Surrogate-model predictions for materials that may not exist (not calculations)

When AgZnBeAlTe$_4$ (P222) is calculated with ML-G0W0 with spin-orbit coupling, the predicted E$_g$ is 2.4 eV.
When gallium bismuthide (GaBi) (Immm) is calculated with ML-HSE06 hybrid DFT, the predicted E$_g$ is 0.0 eV.